compound, theory, remark, estimated Tauc optical gap [eV]
Ta₂₃.₇Nb₄.₉O₇₁.₄ glass, ML-r2SCAN with HSE06's shift, a learned potential made the glass; this method failed a lab check, 4.46
gallium-selenium glass (26 at.% Ga and 74 at.% Se), ML-r2SCAN with HSE06's shift, a learned potential made the glass; this method failed a lab check, 1.38
amorphous Hf44Cu31Nb25 oxide, ML-r2SCAN with HSE06's shift, a learned potential made the glass; this method failed a lab check, 4.03
"germanium-antimony-selenium glass (10 at.% Ge, 25 at.% Sb and 65 at.% Se)", ML-r2SCAN with HSE06's shift, a learned potential made the glass; this method failed a lab check, 1.55
Al₂₁.₂Ba₈Si₇.₆Y₃.₂O₅₉.₉ glass, ML-r2SCAN with HSE06's shift, a learned potential made the glass; this method failed a lab check, 5.89
Al₂₂Hf₉.₂Mg₈.₈O₆₀.₁ glass, ML-r2SCAN with HSE06's shift, a learned potential made the glass; this method failed a lab check, 5.78
Te₂₁.₂Si₈.₂Al₄.₈O₆₅.₉ glass, ML-r2SCAN with HSE06's shift, a learned potential made the glass; this method failed a lab check, 3.78
Ga₃₈.₄B₄.₈Ba₄.₈O₁₆.₆N₃₅.₃ glass, ML-r2SCAN with HSE06's shift, a learned potential made the glass; this method failed a lab check, 2.74
Zr₂₄Ti₆.₈La₃O₆₆.₂ glass, ML-r2SCAN with HSE06's shift, a learned potential made the glass; this method failed a lab check, 4.48
"antimony-selenium-sulfur glass (52 at.% Sb, 25 at.% Se and 23 at.% S)", ML-r2SCAN with HSE06's shift, a learned potential made the glass; this method failed a lab check, 0.89
amorphous Ge46S37Te17, ML-r2SCAN with HSE06's shift, a learned potential made the glass; this method failed a lab check, 0.78
"germanium-antimony-selenium glass (8 at.% Ge, 18 at.% Sb and 74 at.% Se)", ML-r2SCAN with HSE06's shift, a learned potential made the glass; this method failed a lab check, 1.40